Surrogate-model predictions

Pm-3m Ti3AlN(111) on Fd-3m YNi2(110)
functional: ML-estimated r²SCAN+rVV10
work of separation: 4.05 J/m²

Fm-3m HfB12(100) on Pm-3m TmAu(100)
functional: ML-estimated r²SCAN+rVV10
work of separation: 4.05 J/m²

ThN(100) grown on fcc Co(100)
functional: ML-estimated r²SCAN+rVV10
work of separation: 2.7 J/m²

ZrTe₃(10-1) grown on TlAsS₂(001)
functional: ML-estimated r²SCAN+rVV10
remark: this method failed a lab check: work of separation
work of separation: 0.33 J/m²